Surrogate-model predictions

ML-predicted HSE06 run on rhombohedral perovskite LaAlO3, Ni replacing an Al atom paired with Y on the La site finished: reaction energy gain for Ni_Al(-1) + Y_La(0) → Ni_Al–Y_La(-1) = 0.07 eV
surrogate HSE06 run on quartz-type GeO2, nearest-neighbour configuration of H at an interstitial site and a single Cl atom replacing O finished: binding energy of the complex formed via Cl_O(+1) + H_i(+1) → Cl_O–H_i(+2) = -0.51 eV
ML-predicted HSE06 run on silicon, N on Si's site next to interstitial Mn finished: binding energy of the neutral pair = 2.29 eV
ML-HSE06 run on θ-Al2O3, Li interstitial next to a Li atom at an interstitial site finished: binding energy for Li_i(+1) + Li_i(+1) → Li_i–Li_i(+2) = -0.4 eV
ML-predicted HSE06 run on 4H-SiC, Si on the C sublattice immediately neighbouring In occupying one Si site finished: binding energy, neutral complex from neutral partners = 0.69 eV
ML-predicted HSE06 run on fluorite CeO2, Ga_Ce substitution paired with Zn on the Ce site finished: pair binding energy at total charge 0 = 1 eV
estimated HSE06 run on SiGe, ordered as zinc blende (the real alloy is random), Na on Si's site next to interstitial C finished: complex binding energy, Na_Si(-1) + C_i(0) → Na_Si–C_i(-1) = 1.27 eV
ML-HSE06 run on HfO2 [Pca21], Y on the Hf site beside P replacing a Hf atom finished: stabilization energy of the pair in P_Hf(+1) + Y_Hf(+1) → P_Hf–Y_Hf(+2) = 0.62 eV